FrCsTlFeF8 [Pm, no. 6], fluorine interstitial (F_i) | ML-r2SCAN with HSE06 band edges (remark: further charges may be stable) | (0/+1) defect level above the top of the valence band 1.20 eV
Mg3Si11Ge3As10 [R-3m, no. 166], germanium-on-magnesium antisite defect (GeMg) | ML-r2SCAN with HSE06 band edges (remark: further charges may be stable) | (0/+1) defect level above the top of the valence band 0.40 eV
Al4As3P [P-43m, no. 215], phosphorus interstitial (P_i) | ML-r2SCAN+rVV10 with HSE06 band edges (remark: further charges may be stable) | (0/+1) defect level above the top of the valence band 1.03 eV
Li8TaV7O24 [R3], Cl on O's site | ML-r2SCAN with HSE06 band edges (remark: further charges may be stable) | (0/+1) defect level above the top of the valence band 3.05 eV
BaCu2GeS4 [P3121], As on Ge's site | ML-HSE (remark: further charges may be stable) | (0/+1) defect level above the top of the valence band 1.24 eV
Cu2O [Pn-3m, no. 224], substitutional magnesium on the copper site (MgCu) | ML-DD-RSH-CAM (remark: further charges may be stable) | (0/+1) defect level above the top of the valence band 2.01 eV
W7MoSe16 [P-6m2], Se on Mo's site | ML-DD-RSH-CAM (remark: further charges may be stable) | (0/+1) defect level above the top of the valence band 0.11 eV
BAsO4 [C2, no. 5], arsenic interstitial (As_i) | ML-HSE (remark: further charges may be stable) | (0/+1) defect level above the top of the valence band 4.44 eV
Mg2BrCl3 [R-3m, no. 166], substitutional iron on the magnesium site (FeMg) | ML-r2SCAN+rVV10 with HSE06 band edges (remark: further charges may be stable) | (0/+1) defect level above the top of the valence band 1.95 eV
Ba3Al2F12 [Pnnm], S on F's site | ML-r2SCAN with HSE06 band edges (remark: further charges may be stable) | (0/+1) defect level above the top of the valence band 3.59 eV
CaO [Fm-3m], Y on Ca's site | ML-r2SCAN with HSE06 band edges (remark: further charges may be stable) | (0/+1) defect level above the top of the valence band 5.32 eV
Sr2NF [Fd-3m], O on N's site | ML-HSE (remark: further charges may be stable) | (0/+1) defect level above the top of the valence band 2.22 eV
MgNBr [R-3m, no. 166], substitutional sulfur on the nitrogen site (SN) | ML-HSE (remark: further charges may be stable) | (0/+1) defect level above the top of the valence band 1.77 eV
Cd3BeSe4 [P-43m], In on Cd's site | ML-DD-RSH-CAM (remark: further charges may be stable) | (0/+1) defect level above the top of the valence band 2.57 eV
InN [P63mc, no. 186], substitutional nickel on the indium site (NiIn) | ML-r²SCAN (remark: further charges may be stable) | (0/+1) defect level above the top of the valence band 0.31 eV
Zn2Sn2AsP3 [C2, no. 5], substitutional antimony on the tin site (SbSn) | ML-r2SCAN with HSE06 band edges (remark: further charges may be stable) | (0/+1) defect level above the top of the valence band 1.17 eV
RbInGeTe4 [I-4, no. 82], germanium-on-indium antisite defect (GeIn) | ML-r2SCAN+rVV10 with HSE06 band edges (remark: further charges may be stable) | (0/+1) defect level above the top of the valence band 0.93 eV
Ga2TeSe2 [I41md, no. 109], substitutional antimony on the tellurium site (SbTe) | ML-DD-RSH-CAM (remark: further charges may be stable) | (0/+1) defect level above the top of the valence band 0.59 eV
AgCuInGaTe4 [I-4, no. 82], substitutional strontium on the silver site (SrAg) | ML-r2SCAN+rVV10 with HSE06 band edges (remark: further charges may be stable) | (0/+1) defect level above the top of the valence band 1.07 eV
MgZrAs2Se6 [R-3m, no. 166], selenium interstitial (Se_i) | ML-HSE (remark: further charges may be stable) | (0/+1) defect level above the top of the valence band 0.36 eV
SrCaSn [Pnma, no. 62], substitutional lanthanum on the strontium site (LaSr) | ML-HSE (remark: further charges may be stable) | (0/+1) defect level above the top of the valence band 0.67 eV
Ca6ZrO8 [Fm-3m], interstitial Zr | ML-r2SCAN with HSE06 band edges (remark: further charges may be stable) | (0/+1) defect level above the top of the valence band 4.85 eV
Mg3NbTe4 [P-43m, no. 215], tellurium vacancy (VTe) | ML-DD-RSH-CAM (remark: further charges may be stable) | (0/+1) defect level above the top of the valence band 1.10 eV
Cs2C2O4 [Pbam], interstitial C | ML-HSE (remark: further charges may be stable) | (0/+1) defect level above the top of the valence band 2.65 eV
InGaAs2 [P-4m2, no. 115], hydrogen interstitial (H_i) | ML-HSE (remark: further charges may be stable) | (0/+1) defect level above the top of the valence band 0.71 eV
CuInW2O8 [C2/c, no. 15], substitutional zinc on the copper site (ZnCu) | ML-HSE (remark: further charges may be stable) | (0/+1) defect level above the top of the valence band 1.41 eV
HgMg2S3 [P42/mnm, no. 136], sulfur-on-magnesium antisite defect (SMg) | ML-HSE (remark: further charges may be stable) | (0/+1) defect level above the top of the valence band 1.00 eV
SrAs [P-62m, no. 189], substitutional carbon on the arsenic site (CAs) | ML-r2SCAN+rVV10 with HSE06 band edges (remark: further charges may be stable) | (0/+1) defect level above the top of the valence band 0.48 eV
Cs4HgS2 [R-3m, no. 166], hydrogen interstitial (H_i) | ML-HSE (remark: further charges may be stable) | (0/+1) defect level above the top of the valence band 1.62 eV
Ca2GeSnP4 [I-4, no. 82], substitutional sodium on the calcium site (NaCa) | ML-HSE (remark: further charges may be stable) | (0/+1) defect level above the top of the valence band 0.17 eV
In3AsP2 [Cc, no. 9], substitutional selenium on the phosphorus site (SeP) | ML-DD-RSH-CAM (remark: further charges may be stable) | (0/+1) defect level above the top of the valence band 1.11 eV